Estimated by a model fitted to DFT

At the ML-predicted r2SCAN+rVV10 level, aluminum (110) [Fm-3m] grown on calcium titanate (001) [Pnma] (remark: this method failed a lab check: work of separation) shows an interface separation energy of 1.52 J m-2.